Values estimated by a neural network for possibly hypothetical materials (not calculations).

double perovskite NaSm<sub>2</sub>IrO<sub>6</sub> was studied in ML-r²SCAN (remark: without LO-TO splitting), where its highest zone-center phonon frequency equals 687 cm⁻¹.

Al1 Ge2 N3 (P3m1) was studied in ML-r²SCAN (remark: without LO-TO splitting), where its highest zone-center phonon frequency equals 798 cm⁻¹.

S2 Se1 Zn3 (Cmc2<sub>1</sub>) was studied in ML-r²SCAN+rVV10 (remark: without LO-TO splitting), where its highest zone-center phonon frequency equals 320 cm⁻¹.

LaCu2Sn (P-6m2) was studied in ML-r²SCAN (remark: without LO-TO splitting), where its highest zone-center phonon frequency equals 182 cm⁻¹.

YGe3N5 (P212121) was studied in ML-r²SCAN (remark: without LO-TO splitting), where its highest zone-center phonon frequency equals 933 cm⁻¹.

CaAu2SiSe4 (I222) was studied in ML-r²SCAN+rVV10 (remark: without LO-TO splitting), where its highest zone-center phonon frequency equals 399 cm⁻¹.

TiMn6Tl2O11 (C2/c) was studied in ML-r²SCAN+U (remark: without LO-TO splitting), where its highest zone-center phonon frequency equals 701 cm⁻¹.

Within ML-r²SCAN, N3 Na2 Ta1 (R3) (remark: without LO-TO splitting) is found to have a highest zone-center phonon frequency of 1106 cm⁻¹.